Approximate values from a learned model for possibly hypothetical materials (not first-principles results).

When La0.5Y0.5InO3/SrTiO3 on LaAl0.75In0.25O3(001) is calculated with an ML model of a dielectric-dependent hybrid + spin-orbit coupling (remark: this method failed a lab check), the conduction-band edge of SrTiO3 above that of La0.5Y0.5InO3 is -1.4 eV.
When an YGaO3/KTaO3 heterostructure (substrate: AgNbO3(001)) is calculated with an ML model of a dielectric-dependent hybrid + spin-orbit coupling (remark: this method failed a lab check), the conduction-band edge of KTaO3 above that of YGaO3 is -2.1 eV.
When a β-(Al0.375Ga0.625)2O3/β-(In0.125Ga0.875)2O3 heterostructure (substrate: β-Al1.5In0.25Ga0.25O3(010)) is calculated with an ML model of a dielectric-dependent hybrid + spin-orbit coupling (remark: this method failed a lab check), the conduction-band edge of β-In0.25Ga1.75O3 above that of β-Al0.75Ga1.25O3 is -1.1 eV.
We ran an ML model of a dielectric-dependent hybrid + spin-orbit coupling on a Ca0.5Pb0.5SnO3/Ca0.5Pb0.5Sn0.25Ti0.75O3 heterostructure (substrate: PbTiO3(001)) (remark: this method failed a lab check) and found that its conduction-band edge of Ca0.5Pb0.5Sn0.25Ti0.75O3 above that of Ca0.5Pb0.5SnO3 is -0.7 eV.
We ran an ML model of a dielectric-dependent hybrid + spin-orbit coupling on an AgTa0.75Nb0.25O3/KTa0.5Nb0.5O3 heterostructure (substrate: PbZr0.25Ti0.75O3(001)) (remark: this method failed a lab check) and found that its conduction-band edge of KTa0.5Nb0.5O3 above that of AgTa0.75Nb0.25O3 is -0.3 eV.
When a K0.5Na0.5Nb0.75Sb0.25O3/NaSbO3 heterostructure (substrate: SrZrO3(001)) is calculated with an ML model of a dielectric-dependent hybrid + spin-orbit coupling (remark: this method failed a lab check), the conduction-band edge of NaSbO3 above that of K0.5Na0.5Nb0.75Sb0.25O3 is -1.0 eV.
We ran an ML model of a dielectric-dependent hybrid + spin-orbit coupling on a β-(Al0.75In0.25)2O3/β-(Al0.625Ga0.375)2O3 heterostructure (substrate: β-Al0.75In0.25GaO3(001)) (remark: this method failed a lab check) and found that its conduction-band edge of β-Al1.25Ga0.75O3 above that of β-Al1.5In0.5O3 is 0.3 eV.
When a β-(In0.25Ga0.75)2O3/β-Al0.25In0.5Ga1.25O3 heterostructure (substrate: β-Ga2O3(−201)) is calculated with an ML model of a dielectric-dependent hybrid + spin-orbit coupling (remark: this method failed a lab check), the conduction-band edge of β-Al0.25In0.5Ga1.25O3 above that of β-In0.5Ga1.5O3 is 0.1 eV.
We ran an ML model of a dielectric-dependent hybrid + spin-orbit coupling on a PbSn0.5Ti0.5O3/KNb0.5Sb0.5O3 heterostructure (substrate: SrHfO3(001)) (remark: this method failed a lab check) and found that its conduction-band edge of KNb0.5Sb0.5O3 above that of PbSn0.5Ti0.5O3 is 0.0 eV.
We ran an ML model of a dielectric-dependent hybrid + spin-orbit coupling on YLuO3/LaScO3 on SrTiO3(001) (remark: this method failed a lab check) and found that its conduction-band edge of LaScO3 above that of YLuO3 is -0.6 eV.
When LaScO3/NaNbO3 on SrTiO3(001) is calculated with an ML model of a dielectric-dependent hybrid + spin-orbit coupling (remark: this method failed a lab check), the conduction-band edge of NaNbO3 above that of LaScO3 is -3.0 eV.
We ran an ML model of a dielectric-dependent hybrid + spin-orbit coupling on KNb0.25Sb0.75O3/BaHf0.75Ti0.25O3 on PbZr0.25Sn0.75O3(001) (remark: this method failed a lab check) and found that its conduction-band edge of BaHf0.75Ti0.25O3 above that of KNb0.25Sb0.75O3 is 2.1 eV.
When a β-(In0.125Ga0.875)2O3/β-(Al0.625Ga0.375)2O3 heterostructure (substrate: β-AlIn0.5Ga0.5O3(001)) is calculated with an ML model of a dielectric-dependent hybrid + spin-orbit coupling (remark: this method failed a lab check), the conduction-band edge of β-Al1.25Ga0.75O3 above that of β-In0.25Ga1.75O3 is 1.2 eV.
When a β-AlIn0.25Ga0.75O3/β-AlGaO3 heterostructure (substrate: β-Al0.5Ga1.5O3(−201)) is calculated with an ML model of a dielectric-dependent hybrid + spin-orbit coupling (remark: this method failed a lab check), the conduction-band edge of β-AlGaO3 above that of β-AlIn0.25Ga0.75O3 is 0.2 eV.
When a KTaO3/LaScO3 heterostructure (substrate: PrScO3(001)) is calculated with an ML model of a dielectric-dependent hybrid + spin-orbit coupling (remark: this method failed a lab check), the conduction-band edge of LaScO3 above that of KTaO3 is 2.5 eV.
We ran an ML model of a dielectric-dependent hybrid + spin-orbit coupling on a β-Al0.25In0.25Ga1.5O3/β-(Al0.75In0.25)2O3 heterostructure (substrate: β-Al0.25Ga1.75O3(010)) (remark: this method failed a lab check) and found that its conduction-band edge of β-Al1.5In0.5O3 above that of β-Al0.25In0.25Ga1.5O3 is 0.8 eV.